Approximate values from a learned model for real and hypothetical materials (not calculations).

With ML-DFT (r2SCAN), we obtain for V dissolved in Al at 600 K a free energy of segregation to grain boundaries of -0.22 eV.
Calculations on Au dissolved in Pd at 850 K with ML-DFT (r2SCAN) yield a free energy of segregation to grain boundaries of -0.14 eV.
Calculations on In in Co at 550 K with ML-DFT (r2SCAN) yield a free energy of segregation to grain boundaries of -0.68 eV.
Calculations on Tl in Al at 900 K with ML-DFT (r2SCAN) yield a free energy of segregation to grain boundaries of -0.73 eV.
Calculations on V dissolved in Ni at 900 K with ML-DFT (r2SCAN) yield a free energy of segregation to grain boundaries of -0.18 eV.
With ML-DFT (r2SCAN), we obtain for Ni dissolved in Rh at 900 K a free energy of segregation to grain boundaries of -0.21 eV.
Calculations on Sr dissolved in Ag at 500 K with ML-DFT (r2SCAN) yield a free energy of segregation to grain boundaries of -0.94 eV.
Calculations on Tl dissolved in Ni at 600 K with ML-DFT (r2SCAN) yield a free energy of segregation to grain boundaries of -0.98 eV.